Output of a DFT surrogate for known or invented materials (not calculations):

At the ML-r²SCAN+rVV10 level, the hexagonal Nb2AlC(0001)/tetragonal zinc fluoride (100) interface (remark: this method failed a lab check) shows a work of separation of 2.6 J m-2.

According to ML-r²SCAN+rVV10, the lanthanum oxide (0001)–rhodium(001) interface (remark: this method failed a lab check) has a work of separation of 1.6 J m-2.

According to ML-r²SCAN with HSE06's shift, amorphous B73Cu16Si11 oxide (remark: a learned potential made the glass; this method failed a lab check) has a predicted Eg (Tauc) of 5.3 eV.

According to ML-r²SCAN, a dilute Ga impurity in nickel has an enthalpy of dissolution of the solute from its elemental form of -1.0 eV.